These calculated values have been blurred a little, so none is exact

According to approximate HSE06, a tantalum–scandium defect pair (Ta_{Zr}–Sc_{Zr}) in baddeleyite (zirconia) has a (2+/+) double donor level above the valence band of 0.53 eV. According to approximate HSE06, a nitrogen–magnesium defect pair (N_{O}–Mg_{Si}) in alpha-quartz silica (remark: Mg_Si–N_O can rearrange into a lower defect) has a (+/0) donor level above the valence band of 2.82 eV. According to approximate HSE06, a titanium–scandium defect pair (Ti_{Hf}–Sc_{Hf}) in ferroelectric orthorhombic hafnium oxide has a (0/-) acceptor level above the valence band of 0.69 eV. At the approximate r²SCAN level, vacancy-assisted diffusion of substitutional antimony on silicon sites in silicon carbide (No. 216) (3C, q=+1, unpaired electrons: 2) shows a migration barrier in all three dimensions of 6.27 eV.